A fitted model's guesses for possibly hypothetical materials (not simulated directly).

Calculations on K3Zn2PdF9 [P-3m1] with ML-r²SCAN yield a CBM effective mass of 4 m_e. Calculations on FeScSe₃ [#38] with ML-r2SCAN+rVV10 yield a CBM effective mass of 2.5 m_e. With ML-r²SCAN, we obtain for AlIn₂Sb₂F₁₅ [#160] a CBM effective mass of 1.2 m_e. With ML-r2SCAN+U+rVV10, we obtain for Mg₃CoV₁₆O₃₆ [#79] a CBM effective mass of 12 m_e. Calculations on erbium pyrogermanate (Er₂Ge₂O₇) [#14] with ML-r²SCAN yield a CBM effective mass of 0.4 m_e. Calculations on Ge₈H₆N₃Cl₃ [#4] with ML-r2SCAN+rVV10 yield a CBM effective mass of 1.0 m_e. With ML-r2SCAN+rVV10, without spin-orbit coupling, over all directions, we obtain for aluminium vanadate (AlVO₄) [#14] a CBM effective mass of 6 m_e. With ML-r2SCAN+U, we obtain for La₃V₁₀CdF₃₁ [#21] a CBM effective mass of 1.0 m_e. With ML-r2SCAN+rVV10, we obtain for Se₁₆H₁₄As₄O₃S [#2] a CBM effective mass of 1.5 m_e. With ML-r²SCAN, we obtain for Li₂HfWO₆ [#13] a CBM effective mass of 3 m_e. Calculations on Ba₃CoSb₂O₉ [#164] with ML-r2SCAN+U yield a CBM effective mass of 0.26 m_e. Calculations on Ba3Be3V10Pb6O42 [C2] with ML-r2SCAN+U yield a CBM effective mass of 5 m_e. With ML-r²SCAN, we obtain for BiP₃S₉ [#8] a CBM effective mass of 1.6 m_e. Calculations on KBaGdMo₃O₁₂ [#5] with ML-r2SCAN+U yield a CBM effective mass of 5 m_e. With ML-r²SCAN, we obtain for CaMgZn₃O₅ [#173] a CBM effective mass of 0.3 m_e. Calculations on Zr3NS4O17F5 [P1] with ML-r²SCAN yield a CBM effective mass of 20 m_e. Calculations on Ti3Mn2S4O4 [P21] with ML-r²SCAN yield a CBM effective mass of 3 m_e. Calculations on CaCl₂·6H₂O [#150] with ML-r2SCAN+rVV10 yield a CBM effective mass of 0.5 m_e. With ML-r²SCAN, we obtain for Ba₂InVO₆ [#225] a CBM effective mass of 3 m_e. Calculations on SrNa₆F₈ [#148] with ML-r²SCAN yield a CBM effective mass of 0.6 m_e. Calculations on Ni3V2O8 [Cmce] with ML-r²SCAN yield a CBM effective mass of 6 m_e. With ML-r2SCAN+U, we obtain for Cu₂CoSO₆ [#2] a CBM effective mass of 9 m_e. Calculations on FeAsO₂F [#11] with ML-r2SCAN+U yield a CBM effective mass of 3 m_e. With ML-r2SCAN+U, we obtain for Bi2CoThO6 [P1] a CBM effective mass of 0.8 m_e. Calculations on CsBCl₄ [#114] with ML-r2SCAN+rVV10 yield a CBM effective mass of 0.8 m_e. With ML-r²SCAN, we obtain for Li₃BaHoO₄ [#7] a CBM effective mass of 1.0 m_e. Calculations on Na₂Li₄Te₃ [#43] with ML-r2SCAN+rVV10 yield a CBM effective mass of 0.3 m_e. Calculations on B₁₆H₁₄O₆Zn [#4] with ML-r2SCAN+rVV10 yield a CBM effective mass of 4 m_e. Calculations on Cs₂RbMnO₄ [#44] with ML-r2SCAN+U yield a CBM effective mass of 7 m_e. With ML-r²SCAN, we obtain for LiAl₁₁O₁₇ [#63] a CBM effective mass of 0.5 m_e. Calculations on Li₄Hf₃Se₈ [#166] with ML-r2SCAN+rVV10 yield a CBM effective mass of 0.5 m_e. Calculations on Ca₃Ti₂V₄Cd₃O₂₅ [#12] with ML-r²SCAN yield a CBM effective mass of 8 m_e.